Estimates, from a fitted model

Columns: ML-estimated atomic volume [Å³/atom]; ML-estimated thermal conductivity [W/(cm K)]
CsDyV₄O₁₂ = 15.92 0.0213
Ga₂GeH₆C₄S₂ = 14.04 0.0285
Cs₂Na₂Al₁₀O₁₇ = 13.20 0.0274
Al₄Mg₂La₂Te₁₁ = 31.3 0.0067
RbSn₀.₉₄Te₀.₀₆Cl₃ = 32.4 0.0059
P₂Ni₇H₈O₁₆ = 8.94 0.0356
ErSbPt = 22.9 0.0317
TlSnF3 = 19.84 0.0076
Pb₂TeCl₆ = 28.2 0.0057
Na2InBr6 = 31.5 0.0071
Ga6Rh6Y = 14.87 0.217
Si₅HSBrN₃Cl = 18.77 0.0379
TiPtGa = 15.28 0.153
NaPr3Sb4S2O20 = 13.67 0.0217
KLaSiS₄ [P2₁/m] = 25.5 0.0120
TlBiAs₂S₆ = 24.3 0.0060
Cd₁₀Pb₂N₄Cl₇O₁₆ = 17.03 0.0085
Mg₂MnAs₂O₈ = 12.93 0.0273
Li₀.₇Ag₀.₃AlO₂ = 10.79 0.0431
Ca6Tl4ZnO13 = 13.82 0.0202
FeSiCl₆ = 24.5 0.0120
RbVCsO₃F [P2₁/c] = 20.3 0.0087
Zn₂N = 12.54 0.178
Sr2LiCa4InO10 = 13.78 0.0152
KMnC₃S₃N₃ = 20.1 0.0206
Ir₀.₆Pt₀.₄Ag₂O₃ = 12.95 0.0216
Ca₄ZnBi₄H₆C₂O₁₈ = 12.19 0.0090
Sr₆V₂Fe₇Bi₃O₂₆ = 13.49 0.0174
CdCs₆N₂F₂ = 31.5 0.0053
Rh₂O₃F₇ = 13.20 0.0223
Ag₂ZnCl₄ = 24.1 0.00382
Ge(BaO₂)₂ = 17.03 0.0217